Values estimated by a neural network for known or invented materials.

1. PrClF<sub>2</sub> [No. 62]: ML-r²SCAN ε<sub>inf</sub> 3.15
2. Ba<sub>4</sub>P<sub>2</sub>O [No. 139]: ML-HSE06 ε<sub>inf</sub> 6.88
3. Cu<sub>2</sub>SeO<sub>4</sub> [No. 15]: ML-r²SCAN ε<sub>inf</sub> 5.16
4. ZrLa<sub>2</sub>O<sub>5</sub> [No. 15]: ML-r²SCAN ε<sub>inf</sub> 4.45
5. Be<sub>2</sub>Tl<sub>3</sub>B<sub>3</sub>Te<sub>8</sub> [No. 81]: ML-r²SCAN electronic part of the relative permittivity at the r²SCAN level 9.9
6. C<sub>6</sub>H<sub>10</sub>N<sub>2</sub>O<sub>2</sub> [No. 2]: ML-HSE06 ε<sub>inf</sub> 2.55
7. V<sub>2</sub>HfSr<sub>3</sub>O<sub>9</sub> [No. 5]: ML-HSE06 ε<sub>inf</sub> 4.89
8. CsSbP<sub>2</sub>S<sub>7</sub> [No. 5]: ML-HSE06 ε<sub>inf</sub> 4.97
9. LuHf2Pt3Sn2Bi [P-1]: ML-r²SCAN ε<sub>inf</sub> 17.8
10. ordered Mg<sub>0.5</sub>Zn<sub>0.5</sub>Te [No. 122]: ML-HSE06 ε<sub>inf</sub> 6.04
11. ScNaSe<sub>2</sub> [No. 122]: ML-r²SCAN electronic part of the relative permittivity at the r²SCAN level 4.21
12. Ho<sub>2</sub>TeSe<sub>2</sub> [No. 71]: ML-r²SCAN ε<sub>inf</sub> 6.84
13. Ga<sub>5</sub>InSr<sub>6</sub>Na<sub>6</sub>Sb<sub>12</sub> [No. 20]: ML-HSE06 ε<sub>inf</sub> 10.9
14. Al<sub>6</sub>Nd<sub>2</sub>Cs<sub>2</sub>Te<sub>13</sub> [No. 53]: ML-r²SCAN electronic part of the relative permittivity at the r²SCAN level 6.50
15. InCd<sub>2</sub>CuSe<sub>4</sub> [No. 121]: ML-r²SCAN electronic part of the relative permittivity at the r²SCAN level 8.8
16. HgB<sub>2</sub>Se<sub>4</sub> [No. 82]: ML-r2SCAN and r2SCAN+rVV10 ε<sub>inf</sub> 8.2
17. ordered VTe<sub>0.0625</sub>Se<sub>0.9375</sub> [No. 42]: ML-r2SCAN and r2SCAN+rVV10 ε<sub>inf</sub> 11.3
18. Zn4RuPtO8 [Cmmm]: ML-r²SCAN ε<sub>inf</sub> 6.33
19. SrPS3 [P21/c]: ML-r2SCAN and r2SCAN+rVV10 ε<sub>inf</sub> 4.52
20. Bi<sub>5</sub>CsS<sub>8</sub> [No. 14]: ML-r2SCAN+rVV10 and HSE06 ε<sub>inf</sub> 9.1
21. Ag2BeGeO4 [I-4]: ML-r²SCAN electronic part of the relative permittivity at the r²SCAN level 4.36
22. Zn<sub>2</sub>MgCaO<sub>4</sub> [No. 60]: ML-r²SCAN ε<sub>inf</sub> 3.77
23. K<sub>2</sub>Si<sub>2</sub>PdC<sub>4</sub> [No. 164]: ML-HSE06 ε<sub>inf</sub> 6.03
24. PuK<sub>2</sub>Se<sub>3</sub> [No. 12]: ML-r2SCAN and r2SCAN+rVV10 ε<sub>inf</sub> 6.14
25. Sn<sub>3</sub>Ga<sub>4</sub>O<sub>12</sub> [No. 166]: ML-HSE06 ε<sub>inf</sub> 3.75
26. Mo<sub>3</sub>CrMn<sub>2</sub>Se<sub>2</sub>O<sub>16</sub> [No. 174]: ML-r2SCAN+U and HSE06 ε<sub>inf</sub> 4.00
27. Ta<sub>2</sub>Ni<sub>2</sub>O<sub>7</sub> [No. 2]: ML-r²SCAN ε<sub>inf</sub> 4.88
28. SnRb<sub>2</sub>S<sub>4</sub> [No. 141]: ML-r²SCAN electronic part of the relative permittivity at the r²SCAN level 3.90
29. Al<sub>3</sub>ScTe<sub>3</sub>O<sub>15</sub> [No. 115]: ML-HSE06 ε<sub>inf</sub> 3.65
30. TiAlLaSrO<sub>6</sub> [No. 1]: ML-r²SCAN electronic part of the relative permittivity at the r²SCAN level 4.77
31. SnCrYO<sub>6</sub> [No. 9]: ML-r2SCAN+U and HSE06 ε<sub>inf</sub> 5.26
32. CdHgMg<sub>2</sub>Se<sub>4</sub> [No. 82]: ML-r²SCAN electronic part of the relative permittivity at the r²SCAN level 5.79